Estimated by a model fitted to DFT

alpha-Al2O3 (space group R-3c), O interstitial and substitutional B on the Al site side by side
functional: ML-estimated HSE06
neutral complex dissociation energy: 0.95 eV

α-quartz SiO2, Re-on-Si substitution and the V_O defect on neighbouring sites
functional: surrogate HSE06
remark: shallow levels aren't counted
ε(+3/+2) − E_V: 0.76 eV

anatase TiO2, complex of substitutional B on the Ti sublattice and interstitial Li
functional: ML-estimated HSE06
remark: shallow levels aren't counted
charge transition level (+1/0) below the conduction band minimum: 2.81 eV

cubic BAs, Ca on the B sublattice directly beside the Nb_B substitutional defect
functional: estimated HSE06
pair binding energy (Ca_B(-1) + Nb_B(0) → Ca_B–Nb_B(-1)): 0.23 eV

zinc-blende GaP (space group F-43m), 1NN complex of a single C interstitial with one Br atom in place of a host P atom
functional: ML-HSE06
remark: shallow levels aren't counted
energy of the -1/-2 transition above the valence band top: 2.23 eV

Si (space group Fd-3m), N migration by the interstitial mechanism, diamond-cubic, charge 0
functional: ML-predicted HSE06
migration barrier: 1.1 eV

zinc-blende GaAs, complex of N at a site normally held by As and the W_Ga substitutional defect at nearest-neighbour separation
functional: ML-predicted HSE06
remark: shallow levels aren't counted
transition level above valence band (+2/+1): 0.09 eV

4H-SiC, Ga_Si-Te_Si complex
functional: ML-HSE06
complex binding energy with E_F at mid-gap: 0.9 eV

wurtzite AlN (space group P63mc), nearest-neighbor pair of substitutional boron on the aluminum sublattice and arsenic substituting for nitrogen
functional: ML-predicted HSE06
binding energy (attraction positive) for As_N(+1) + B_Al(0) → As_N–B_Al(+1): 1.4 eV

diamond-cubic Ge (space group Fd-3m), single Mg atom replacing Ge directly beside interstitial Ni
functional: surrogate HSE06
remark: shallow levels aren't counted
0/-1 thermodynamic level (from VBM): 0.03 eV

β-Si3N4, complex of a vanadium interstitial defect and a substitutional B impurity at the Si site
functional: ML-predicted hybrid DFT (HSE06)
remark: shallow levels aren't counted
transition level above valence band (-1/-2): 5.53 eV

quartz-type GeO2, Mn-on-Ge substitution in the first coordination shell of a single Ca atom replacing Ge
functional: ML-predicted HSE06
remark: shallow levels aren't counted
position of the 0/-1 level above the VBM: 2.2 eV

monoclinic ZrO2, extra, interstitial O atom beside Si at an O site
functional: ML-HSE06
neutral binding energy: 3.84 eV

HfO2 (space group Pca21), Bi_i [-1], polar orthorhombic
functional: estimated HSE06
energy barrier for diffusion (excluding formation): 1.1 eV

wurtzite ZnO, Zn at an interstitial site as a nearest neighbour of an extra Li atom between lattice sites
functional: estimated HSE06
binding energy associated with Li_i(+1) + Zn_i(+2) → Li_i–Zn_i(+3): -0.82 eV

wurtzite GaN (space group P63mc), C at a site normally held by Ga in the first coordination shell of the Zr-on-Ga substitution
functional: ML-predicted HSE06
neutral-state association energy: 0.79 eV

2H-MoS2, Be on Mo's site next to F on S's site
functional: surrogate HSE06
charge-conserving binding energy for Be_Mo(-2) + F_S(+1) → Be_Mo–F_S(-1): 1.9 eV

zinc-blende SiGe (space group F-43m), complex of a single In atom replacing Ge and the Ge monovacancy at nearest-neighbour separation, an ordered alloy
functional: surrogate HSE06
complex binding energy, In_Ge(-1) + v_Ge(0) → In_Ge–v_Ge(-1): 0.64 eV

HfZrO4 (space group Pc), nearest-neighbour configuration of a vacancy left by a missing Zr atom and Br at a site normally held by O, an ordered alloy
functional: surrogate HSE06
energy released by the reaction Br_O(+1) + v_Zr(-4) → Br_O–v_Zr(-3): 2.61 eV

ZnSe (space group F-43m), vacancy-mediated In diffusion, zinc-blende, on Zn's site, paired with a vacancy of Zn, charge -1
functional: ML-predicted HSE06
kinetic barrier to long-range diffusion: 1.55 eV

β-Ga2O3, Mo_Ga substitutional defect adjacent to the Sc_Ga substitutional defect
functional: ML-HSE06
binding energy of the pair in charge state +3: 0 eV

WSe2, diffusing Au interstitials, q = +1, bulk 2H
functional: ML-estimated r2SCAN
migration barrier: 0.79 eV

ZnTe (space group F-43m), Sb migration by the vacancy mechanism, zinc-blende, on Zn's site, paired with a vacancy of Zn, charge -1
functional: ML-r2SCAN
migration barrier: 1.44 eV

HfSiO4 (space group I41/amd), La substituting for Si paired with a single Ni interstitial at nearest-neighbour distance
functional: ML-estimated HSE06
remark: shallow levels aren't counted
transition level above valence band (0/-1): 4.09 eV

zinc-blende InP (space group F-43m), As on In's site next to Te on P's site
functional: estimated HSE06
neutral complex dissociation energy: 0.62 eV

diamond, interstitial C next to interstitial Na
functional: ML-estimated HSE06
remark: shallow levels aren't counted
transition level below conduction band (+1/0): 2.9 eV

MgO (space group Fm-3m), interstitially diffusing Ag with charge 0, rock-salt
functional: ML-estimated r2SCAN
migration barrier: 0.32 eV

YOF, -4 state of the Mn_Y–V_Y complex, rhombohedral
functional: estimated HSE06
diffusion barrier: 2.67 eV

rutile SnO2, germanium atom occupying a tin site next to oxygen on the tin site
functional: ML-HSE06
stabilization energy of the pair in Ge_Sn(0) + O_Sn(-2) → Ge_Sn–O_Sn(-2): 0.3 eV

hexagonal La2O3, Ta_La substitution paired with a V_O vacancy
functional: ML-estimated HSE06
reaction energy gain for Ta_La(+2) + v_O(0) → Ta_La–v_O(+2): 0.4 eV

crystalline InGaZnO4, with Ga and Zn ordered in rows, Mg_In-N_O complex
functional: ML-estimated HSE06
binding energy (positive if they attract) (between neutral defects): 0.53 eV

bulk hexagonal BN, nearest-neighbor pair of an extra, interstitial Fe atom and Ca substituting for B
functional: ML-predicted HSE06
pair binding energy for a Fermi level at the conduction band's bottom: 0.92 eV